Machine-learning estimates, not calculations

compound, functional, remark, result
Pm-3m PrCd(111)/Fm-3m Co2FeAl(100) interface, ML-r2SCAN+rVV10, -, work of separation (WoS) 3.18 J/m^2
Pm-3m TmIn3(111)/P6_3/mmc Ru2B3(10-10) interface, ML-r2SCAN+rVV10, -, work of separation (WoS) 2.87 J/m^2
P6/mmm LaZn5(10-10)/I4/mmm In(110) interface, ML-r2SCAN+rVV10, -, work of separation (WoS) 1.8 J/m^2
Ir(111) on Ni2B(112) (CuAl2 structure), ML-r2SCAN+rVV10, "this method has passed no lab check, and failed one on pairs that react", interfacial cleavage energy 4.54 J/m^2
P6_3/mmc NiSb(0001)/I4/mmm KrF2(112) interface, ML-r2SCAN+rVV10, this method failed a lab check: work of separation, work of separation (WoS) 3.38 J/m^2
F-43m SiC(110) on Cmcm SnSe(010), ML-r2SCAN+rVV10, -, work of separation (WoS) 1.32 J/m^2
Pm-3n Mo3Ge(100)/Im-3m Mo(110) interface, ML-r2SCAN+rVV10, -, work of separation (WoS) 4.81 J/m^2
P-4m2 AlInP2(112) [zincblende (110)]/Fm-3m SrTe(100) interface, ML-r2SCAN+rVV10, -, work of separation (WoS) 0.38 J/m^2
Pbcn FeAl3Si2(100)/P4/mmm NbRu(110) interface, ML-r2SCAN+rVV10, -, work of separation (WoS) 3.9 J/m^2
Im-3m Li(100)/I4/m Nb5Se4(100) interface, ML-r2SCAN+rVV10, -, work of separation (WoS) 1.11 J/m^2
P-31c Ti3O(0001)/I4/mmm In(001) interface, ML-r2SCAN+rVV10, -, work of separation (WoS) 2.74 J/m^2
P-3m1 Ta2C(0001)/Pnma SrH2(100) interface, ML-r2SCAN+rVV10, this method failed a lab check: work of separation, work of separation (WoS) 1.85 J/m^2
Immm Nb3B4(101)/Fm-3m SrTe(100) interface, ML-r2SCAN+rVV10, this method failed a lab check: work of separation, work of separation (WoS) 1.23 J/m^2
P6_3/mmc NiSb(10-11)/I4mm BaSrTi2O6(110) [perovskite (100)] interface, ML-r2SCAN+rVV10, this method failed a lab check: work of separation, work of separation (WoS) 1.54 J/m^2
Fm-3m Pt(110)/Pm-3n Nb3Au(110) interface, ML-r2SCAN+rVV10, -, work of separation (WoS) 5.92 J/m^2
Pm-3m ZrRu(100)/Fddd TiSi2(010) interface, ML-r2SCAN+rVV10, -, work of separation (WoS) 4.46 J/m^2
P6_3/mmc PtSn(10-10)/R-3c AlF3(10-14) interface, ML-r2SCAN+rVV10, this method failed a lab check: work of separation, work of separation (WoS) 0.43 J/m^2
P-6m2 WN(10-10)/Cmcm TiSi2(021) interface, ML-r2SCAN+rVV10, -, work of separation (WoS) 1.36 J/m^2
P6/mmm AlB2(0001)/F-43m ZnS(111)A interface, ML-r2SCAN+rVV10, this method failed a lab check: work of separation, work of separation (WoS) 0.97 J/m^2
F-43m TiNiSn(100) on P3121 Te(10-10), ML-r2SCAN+rVV10, -, work of separation (WoS) 1.86 J/m^2
P63/mmc AuSn(10-10) on Fm-3m ThSe(100), ML-r2SCAN+rVV10, -, work of separation (WoS) 1.4 J/m^2
Fm-3m Rb2O(100) on P41212 TeO2(100), ML-r2SCAN+rVV10, -, work of separation (WoS) 1.01 J/m^2
Pm-3n Nb3Pt(110)/Pm-3m NiAl(110) interface, ML-r2SCAN+rVV10, -, work of separation (WoS) 3.87 J/m^2
Ni(001) on top of YAlO3(100), ML-r2SCAN+rVV10, this method failed a lab check: a work of adhesion's change between two substrates, interfacial cleavage energy 1.81 J/m^2